Rough figures, taken from calculations and perturbed at random.

As for the S(O)–S(O) complex in low quartz (silicon dioxide), the association energy (neutral pair from neutral constituents, > 0 is attractive) with approximate HSE06 comes out at about -0.32 eV.
Turning to B on Si's site next to C on N's site in beta-Si3N4 (P63/m), the approximate HSE06 association energy (neutral pair from neutral constituents, > 0 is attractive) amounts to about 1.28 eV.
When Al on Si's site next to Bi on Si's site in diamond cubic Si (Fd-3m) is treated with approximate HSE06, the association energy (neutral pair from neutral constituents, > 0 is attractive) is about 1.85 eV.
Next is the Ge(La)–Al(La) complex in A-type lanthanum(III) oxide, where approximate HSE06 puts the association energy (neutral pair from neutral constituents, > 0 is attractive) at 0.51 eV.
The predicted association energy (neutral pair from neutral constituents, > 0 is attractive) for the H(i)–Cl(O) complex in cuprite (dicopper oxide), using approximate HSE06, is about 1.70 eV.
The association energy (neutral pair from neutral constituents, > 0 is attractive) obtained with approximate HSE06 for C on Si's site next to Sc on Si's site in 4H-SiC (P63mc) is about 0.44 eV.
Approximate HSE06 puts the association energy (neutral pair from neutral constituents, > 0 is attractive) for Ge on In's site next to Si on In's site in bixbyite In2O3 (Ia-3) at 0.05 eV.
In approximate HSE06, the association energy (neutral pair from neutral constituents, > 0 is attractive) associated with the Sb(Si)–B(Si) complex in diamond cubic silicon is about 1.78 eV.
The predicted association energy (neutral pair from neutral constituents, > 0 is attractive) for the Ca(Al)–C(N) complex in w-aluminum nitride, using approximate HSE06, is 1.46 eV.
Modelling the Ga(Si)–Al(Si) complex in silicon-I with approximate HSE06, one finds that the association energy (neutral pair from neutral constituents, > 0 is attractive) is about 0.5 eV.
System: the W(Hf)–Ba(Hf) complex in monoclinic hafnium dioxide (P21/c) (remark: the host may rearrange around Ba_Hf(0)); functional: approximate HSE06; association energy (neutral pair from neutral constituents, > 0 is attractive): 4.58 eV.
The table lists the approximate HSE06 association energy (neutral pair from neutral constituents, > 0 is attractive) for the Vac(Sn)–In(Sn) complex in alpha-stannous oxide as 0.4 eV.
The value we adopt for the approximate HSE06 association energy (neutral pair from neutral constituents, > 0 is attractive) of the Vac(Se)–Li(Zn) complex in cubic zinc(II) selenide is 1.7 eV.
With exchange and correlation described by approximate HSE06, the association energy (neutral pair from neutral constituents, > 0 is attractive) for the Vac(Al)–B(Al) complex in wurtzite aluminum nitride (P63mc) (remark: B_Al–v_Al can rearrange into a lower defect; v_Al can rearrange into a lower defect) is 0.45 eV.
